At the ML-DFT-r2SCAN level, Cs4RaU2Pd6Se15 (space group Fmmm) shows an isotopically pure average lattice thermal conductivity at room temperature (r2SCAN, BTE) of 0.7 W m-1 K-1.